Estimated by a model fitted to DFT

crystal, space group, case, method, result
monoclinic HfO2, P21/c, "interstitial Li next to interstitial vanadium (V, which isn't a vacancy)", ML-predicted HSE06 hybrid DFT, binding energy (positive if they attract) (Li_i(+1) + vanadium_i(+1) → Li_i–vanadium_i(+2)) -0.03 eV
alpha-quartz SiO2, P3221, Hf on Si's site next to Na on Si's site, ML-estimated HSE06 hybrid DFT, binding energy (positive if they attract) (Hf_Si(0) + Na_Si(+1) → Hf_Si–Na_Si(+1)) 1.25 eV
monoclinic ZrO2, -, zirconium antisite on the oxygen site paired with a silicon-on-zirconium substitution (ZrO–SiZr), estimated HSE06 hybrid DFT, binding energy (positive if they attract) (Si_Zr(0) + Zr_O(-1) → Si_Zr–Zr_O(-1)) 2.43 eV
α-Al2O3, R-3c, C on Al's site next to interstitial F, estimated HSE06 hybrid DFT, binding energy (positive if they attract) (C_Al(-3) + F_i(-1) → C_Al–F_i(-4)) -0.28 eV
β-SiC, -, lithium interstitial defect paired with a boron-on-carbon substitution (Li(i)–B(C)), ML-predicted HSE06 hybrid DFT, binding energy (positive if they attract) (between neutral defects) 2.49 eV
Ge, -, iron interstitial defect paired with platinum at a substitutional site (Fe(i)–Pt(Ge)), estimated HSE06 hybrid DFT, binding energy (positive if they attract) (between neutral defects) 1.02 eV
Si, -, nickel interstitial defect paired with a carbon interstitial defect (Ni(i)–C(i)), ML-estimated HSE06 hybrid DFT, binding energy (positive if they attract) (Fermi level at the valence band's top) 0.73 eV
β-Ga2O3, "C2/m, #12", tungsten-on-gallium substitution paired with a magnesium-on-gallium substitution (WGa–MgGa), ML-HSE06 hybrid DFT, binding energy (positive if they attract) (Fermi level at the host's own trapped hole's level) 0.57 eV
ZnO, -, silicon-on-oxygen substitution paired with a calcium-on-zinc substitution (SiO–CaZn), surrogate HSE06 hybrid DFT, binding energy (positive if they attract) (Ca_Zn(0) + Si_O(0) → Ca_Zn–Si_O(0)) -0.3 eV
MgO, Fm-3m, interstitial Cu next to interstitial H, surrogate HSE06 hybrid DFT, binding energy (positive if they attract) (Cu_i(+1) + H_i(+1) → Cu_i–H_i(+2)) -0.03 eV
anatase TiO2, "I4_1/amd, #141", nitrogen interstitial defect paired with a nitrogen-on-oxygen substitution (N(i)–N(O)), ML-HSE06 hybrid DFT, binding energy (positive if they attract) (N_O(-1) + N_i(+1) → N_O–N_i(0)) 1.12 eV
GaN, -, native nitrogen interstitial paired with a carbon-on-nitrogen substitution (N(i)–C(N)), ML-estimated HSE06 hybrid DFT, binding energy (positive if they attract) (C_N(+1) + N_i(+2) → C_N–N_i(+3)) 3.26 eV
rutile SnO2, "P4_2/mnm, #136", silicon-on-tin substitution paired with an antimony-on-tin substitution (SiSn–SbSn), ML-estimated HSE06 hybrid DFT, binding energy (positive if they attract) (Sb_Sn(+1) + Si_Sn(0) → Sb_Sn–Si_Sn(+1)) 0.11 eV
ceria (CeO2), "Fm-3m, #225", chlorine interstitial defect paired with a magnesium-on-cerium substitution (Cl(i)–Mg(Ce)), surrogate HSE06 hybrid DFT, binding energy (positive if they attract) (between neutral defects) 2.92 eV
InGaZnO4, P2/m, "Mg on Ga's site next to W on In's site, an ordered alloy", surrogate HSE06 hybrid DFT, binding energy (positive if they attract) (Mg_Ga(-1) + W_In(+3) → Mg_Ga–W_In(+2)) 0.98 eV
cuprite Cu2O, -, potassium interstitial defect paired with a cadmium-on-copper substitution (K(i)–Cd(Cu)), ML-estimated HSE06 hybrid DFT, binding energy (positive if they attract) (Cd_Cu(+1) + K_i(+1) → Cd_Cu–K_i(+2)) -0.36 eV